## thorium oxycarbonate (P-62c)
ML-r2SCAN + spin-orbit coupling results
valence spin splitting: 0.01 meV

## Ag2ScSbO5 (P-1)
ML-r2SCAN + spin-orbit coupling results
valence spin splitting: 0.00 meV

## Ti<sub>2</sub>WO<sub>4</sub>(PO<sub>4</sub>)<sub>2</sub> (Pbcn)
ML-r2SCAN + spin-orbit coupling results
valence spin splitting: 0.00 meV

## Ga<sub>4</sub>Eu<sub>6</sub>O<sub>15</sub> (R3)
ML-r2SCAN + spin-orbit coupling results
valence spin splitting: 1.88 meV

## Zr<sub>3</sub>Pt<sub>3</sub>As<sub>4</sub> (I-43d)
ML-r2SCAN + spin-orbit coupling results
valence spin splitting: 23.92 meV

## La<sub>3</sub>Y<sub>3</sub>Bi<sub>10</sub>O<sub>24</sub> (C2/m)
ML-r2SCAN + spin-orbit coupling results
valence spin splitting: 0.00 meV

## C<sub>17</sub>H<sub>11</sub>BrGe<sub>2</sub> (P2<sub>1</sub>)
ML-r2SCAN + spin-orbit coupling results
valence spin splitting: 1.99 meV

## FrNaPdCl6 (Aea2)
ML-r2SCAN + spin-orbit coupling results
valence spin splitting: 2.48 meV

## SrAlAuTe<sub>2</sub>O (Cmcm)
ML-r2SCAN + spin-orbit coupling results
valence spin splitting: 0.00 meV

## Zn<sub>5</sub>TiO<sub>4</sub>(BO<sub>3</sub>)<sub>2</sub> (R-3c)
ML-r2SCAN + spin-orbit coupling results
valence spin splitting: 0.00 meV

## Na<sub>6</sub>H<sub>4</sub>S (Cmcm)
ML-r2SCAN + spin-orbit coupling results
valence spin splitting: 0.00 meV

## Cs4USe5 (No. 87)
ML-r2SCAN + spin-orbit coupling results
valence spin splitting: 0.00 meV

## KRb2PaF8 (No. 119)
ML-r2SCAN + spin-orbit coupling results
valence spin splitting: 0.26 meV

## GaYO<sub>2</sub>(O<sub>2</sub>) (Cm)
ML-r2SCAN + spin-orbit coupling results
valence spin splitting: 2.56 meV

## Hg3MgGe2O8 (P-3c1)
ML-r2SCAN + spin-orbit coupling results
valence spin splitting: 0.00 meV

## AgAlTeO (I212121)
ML-r2SCAN + spin-orbit coupling results
valence spin splitting: 10.90 meV

## HfP<sub>2</sub>S<sub>8</sub> (P-4n2)
ML-r2SCAN + spin-orbit coupling results
valence spin splitting: 0.06 meV

## Sc<sub>3</sub>SBr<sub>7</sub> (P3m1)
ML-r2SCAN + spin-orbit coupling results
valence spin splitting: 7.83 meV

## C7H13EuN2O12 (P-1)
ML-r2SCAN + spin-orbit coupling results
valence spin splitting: 0.00 meV

## La<sub>5</sub>AgSe<sub>8</sub> (I-4)
ML-r2SCAN + spin-orbit coupling results
valence spin splitting: 0.00 meV

## Tl<sub>3</sub>AgSe<sub>13</sub> (P2/c)
ML-r2SCAN + spin-orbit coupling results
valence spin splitting: 0.00 meV

## Rb<sub>2</sub>ThCl<sub>6</sub> (P-3m1)
ML-r2SCAN + spin-orbit coupling results
valence spin splitting: 0.00 meV

## Gd3O4Br (Cmcm)
ML-r2SCAN + spin-orbit coupling results
valence spin splitting: 0.00 meV

## C<sub>17</sub>H<sub>12</sub>N<sub>2</sub>O<sub>4</sub> (P-1)
ML-r2SCAN + spin-orbit coupling results
valence spin splitting: 0.00 meV

## PbTiS<sub>3</sub> (Pnma)
ML-r2SCAN + spin-orbit coupling results
valence spin splitting: 0.00 meV

## C14H11BrO3 (P21)
ML-r2SCAN + spin-orbit coupling results
valence spin splitting: 0.02 meV

## AgSnSbO3 (P21/m)
ML-r2SCAN + spin-orbit coupling results
valence spin splitting: 0.00 meV

## aluminum molybdate (Pna2<sub>1</sub>)
ML-r2SCAN + spin-orbit coupling results
valence spin splitting: 0.01 meV

## SrSiOTe<sub>2</sub> (P2<sub>1</sub>2<sub>1</sub>2<sub>1</sub>)
ML-r2SCAN + spin-orbit coupling results
valence spin splitting: 0.93 meV

## MgH<sub>2</sub>Se<sub>2</sub>O<sub>8</sub> (P2<sub>1</sub>/c)
ML-r2SCAN + spin-orbit coupling results
valence spin splitting: 0.00 meV

## CsPoO<sub>2</sub>(OH) (P-1)
ML-r2SCAN + spin-orbit coupling results
valence spin splitting: 0.00 meV

## Li2H4TeO6 (C2/c)
ML-r2SCAN + spin-orbit coupling results
valence spin splitting: 0.00 meV